Estimates for ideal, clean interfaces

| Crystal | Theory | Remark | Work of separation (WoS) [J m⁻²] |
|---|---|---|---|
| HfH₂(101) (I4/mmm) on Lu₂Si₂O₇(010) (C2/m) | estimated r2SCAN+rVV10 | this method failed a lab check: work of separation | 1.06 |